Surrogate-model predictions

- 4H-SiC, Cd atom at an interstitial site in the +2 charge state: ML-predicted r2SCAN rate-limiting migration barrier 1.26 eV